Estimates, from a fitted model

# ML-estimated band gap [electron-volts]; ML-estimated highest phonon frequency [cm⁻¹]; ML-estimated volume per atom [Å³/atom]; ML-estimated shear modulus [GPa]; ML-estimated melting temperature [kelvins]
Ba2Mn0.85Ca0.15TeO6, 2.6 720 14.01 63 1868
Ir0.58Ni0.36Se1.98S0.02, 0.59 280 18.88 37.1 1247
In0.01Ga0.99N, 3.2 690 11.53 116 2281
KSbSe3, 1.6 250 30.5 8.6 733
Ge0.07Pb0.93Se, 0.23 51 28.4 25.8 1267
Ag2CdS2, 1.5 280 20.1 18.4 1151
Ba3CuO9Ta2, 2.8 810 13.65 70 2152
Cs0.95K0.05YbF4 (I41/a), 5.4 470 18.30 20.2 1247